Estimated by a model fitted to DFT

a Nb(111) (Im3̄m)/SrHg(111) (Pm3̄m) junction was studied in surrogate r²SCAN+rVV10, where its interfacial work of separation equals 2.11 J/m2. In(101) in contact with Fe2P-type Pd₂Si(112̄1) was studied in surrogate r²SCAN+rVV10 (remark: this method has passed no lab check, and failed one on pairs that react), where its interfacial work of separation equals 1.82 J/m2. Sb(0001) on HfSi(111) (FeB structure) was studied in surrogate r²SCAN+rVV10 (remark: this method has passed no lab check, and failed one on pairs that react), where its interfacial work of separation equals 1.08 J/m2. Ag(111) in contact with ζ-Fe2N-type V₂C(110) was studied in surrogate r²SCAN+rVV10 (remark: this method has passed no lab check, and failed one on pairs that react), where its interfacial work of separation equals 2.53 J/m2. Within surrogate r²SCAN+rVV10, P63/mmc Pt2B(0001) on Pa-3 PdAs2(111) is found to have an interfacial work of separation of 2.39 J/m2. Within surrogate r²SCAN+rVV10, a MgB₂(101̄0) (P6/mmm)/NbAs(101) (I4₁md) junction is found to have an interfacial work of separation of 3.35 J/m2. Within surrogate r²SCAN+rVV10, I4/mcm Ta2Ni(110) on Pm-3m Pd3Sn(111) is found to have an interfacial work of separation of 4.26 J/m2. a HfB₂(101̄1) (P6/mmm)/AcCl₃(101̄0) (P6₃/m) junction was studied in surrogate r²SCAN+rVV10 (remark: this method failed a lab check: work of separation), where its interfacial work of separation equals 0.53 J/m2. Within surrogate r²SCAN+rVV10, a Ca₂V₂O₇(001) (P1̄)/K₂S(111) (Fm3̄m) junction is found to have an interfacial work of separation of 0.47 J/m2. Within surrogate r²SCAN+rVV10, a Sr₂Nb₅O₉(001) (P4/mmm)/Ag(111) (Fm3̄m) junction is found to have an interfacial work of separation of 1.15 J/m2. Within surrogate r²SCAN+rVV10, I41/amd MoB(001) on Fm-3m PbSe(111) (remark: this method failed a lab check: work of separation) is found to have an interfacial work of separation of 0.77 J/m2. a PtSe₂(0001) (P3̄m1)/Co₂MnSn(111) (Fm3̄m) junction was studied in surrogate r²SCAN+rVV10, where its interfacial work of separation equals 1.95 J/m2. Within surrogate r²SCAN+rVV10, a FePt(101) (P4/mmm)/ZnO(101̄0) (P6₃mc) junction (remark: this method failed a lab check: work of separation) is found to have an interfacial work of separation of 1.37 J/m2. a SrO(100) (Fm3̄m)/MgSe(100) (Fm3̄m) junction was studied in surrogate r²SCAN+rVV10, where its interfacial work of separation equals 0.47 J/m2. Within surrogate r²SCAN+rVV10, an YPd₃(100) (Pm3̄m)/ThO₂(111) (Fm3̄m) junction (remark: this method failed a lab check: work of separation) is found to have an interfacial work of separation of 1.05 J/m2. an IrAs₃(100) (Im3̄)/SrSe(100) (Fm3̄m) junction was studied in surrogate r²SCAN+rVV10, where its interfacial work of separation equals 0.49 J/m2. Within surrogate r²SCAN+rVV10, a ZrIr₃(111) (Pm3̄m)/MoS₂(0001) (P6₃/mmc) junction (remark: this method failed a lab check: work of separation) is found to have an interfacial work of separation of 1.86 J/m2. a HgIn(011̄2) (R3̄m)/Ag(111) (Fm3̄m) junction was studied in surrogate r²SCAN+rVV10, where its interfacial work of separation equals 1.59 J/m2. a PdTe(101̄0) (P6₃/mmc)/V₃Sb(110) (Pm3̄n) junction was studied in surrogate r²SCAN+rVV10, where its interfacial work of separation equals 3.88 J/m2. Within surrogate r²SCAN+rVV10, a LaMg(110) (Pm3̄m)/InGaN₂(100) (Pmc2₁) [wurtzite (11-20)] junction (remark: this method failed a lab check: work of separation) is found to have an interfacial work of separation of 2.54 J/m2. Fm-3m Mg2Ge(111) on P-3m1 SnSe2(0001) was studied in surrogate r²SCAN+rVV10, where its interfacial work of separation equals 0.72 J/m2. Au(001) on MgWO4(010) (wolframite structure) was studied in surrogate r²SCAN+rVV10 (remark: this method failed a lab check: a work of adhesion's change between two substrates), where its interfacial work of separation equals 0.57 J/m2. a CuAl(112̄) (C2/m)/Zr₂Ni(101) (I4/mcm) junction was studied in surrogate r²SCAN+rVV10, where its interfacial work of separation equals 3.5 J/m2. a SrHg(110) (Pm3̄m)/Si(110) (Fd3̄m) junction was studied in surrogate r²SCAN+rVV10 (remark: this method failed a lab check: work of separation), where its interfacial work of separation equals 2.15 J/m2.